CdGe3BiP7 (space group I2_12_12_1, orthorhombic) | ML-r²SCAN | C66: 40.0 GPa
Te4CuSb (space group Cmmm, orthorhombic) | ML-r²SCAN | C66: 14.1 GPa
Ca2In (space group C2/m) | ML-r2SCAN+rVV10 | C66: 24.0 GPa
CdAgHgBS2O2 (space group Pmn21) | ML-r²SCAN | C66: 19.4 GPa
SnAu2Se5 (space group P2/m) | ML-r2SCAN+rVV10 | C66: 16.1 GPa
IrSi3Sb2 (space group P1) | ML-r²SCAN | C66: 80.6 GPa
HfU3Cu12Se16 (space group P4/mmm, tetragonal) | ML-r²SCAN | C66: 29.0 GPa
La8Mg6Ni7 (space group Pnma) | ML-r²SCAN | C66: 23.6 GPa
Ti4MoGe3 (space group I4/mcm, tetragonal) | ML-r²SCAN | C66: 104.2 GPa
LaSc2Al2 (space group I4/mmm, tetragonal) | ML-r²SCAN | C66: 57.9 GPa
Cs2C2O4 (space group P2_1/c, monoclinic) | ML-r²SCAN | C66: 11.4 GPa
Zr2PdP (space group Amm2, orthorhombic) | ML-r²SCAN | C66: 96.9 GPa
Cs4Rb6Se10S15 (space group P212121) | ML-r2SCAN+rVV10 | C66: 8.7 GPa
Nb3Ir3Pt (space group I4/mmm, tetragonal) | ML-r²SCAN | C66: 166.1 GPa
Al5Ga2 (space group P-1, triclinic) | ML-r²SCAN | C66: 22.8 GPa
Pt6GaGe (space group I-42m, tetragonal) | ML-r²SCAN | C66: 82.5 GPa
Ag2NbIn3(PO4)6 (space group P1) | ML-r2SCAN+U | C66: 34.2 GPa
HfMnSi6 (space group C2/m, monoclinic) | ML-r²SCAN | C66: 102.7 GPa
SrNi2Zn2 (space group I4/mmm) | ML-r²SCAN | C66: 21.5 GPa
Ti2Fe2Sb2InGa (space group P-4m2, tetragonal) | ML-r²SCAN | C66: 47.6 GPa
Sr2AlSnS5 (space group Cmc2_1, orthorhombic) | ML-r²SCAN | C66: 26.7 GPa
Mn4Al3Ge (space group Pmmm, orthorhombic) | ML-r²SCAN | C66: 92.1 GPa
GeV2S4 (space group C2/m, monoclinic) | ML-r²SCAN | C66: 45.8 GPa
Rh3Pt3Sn2 (space group Pmmm, orthorhombic) | ML-r²SCAN | C66: 110.7 GPa
CaIn3Ge4 (space group P2/c) | ML-r²SCAN | C66: 25.5 GPa
Ru2AuPt3 (space group P4/mmm, tetragonal) | ML-r²SCAN | C66: 77.7 GPa
CeWO4Br (space group Pc, monoclinic) | ML-r2SCAN+U | C66: 33.9 GPa
Ba2MnGaP5 (space group Cmc2_1, orthorhombic) | ML-r2SCAN+rVV10 | C66: 33.9 GPa
Sc2GaSi (space group Cmcm) | ML-r²SCAN | C66: 57.1 GPa
BiTa2Se4 (space group C2/m, monoclinic) | ML-r²SCAN | C66: 22.2 GPa
InGeSe (space group Pnma, orthorhombic) | ML-r2SCAN+rVV10 | C66: 27.8 GPa
H13PbC6Se2I2Br (space group P-1, triclinic) | ML-r2SCAN+rVV10 | C66: 6.3 GPa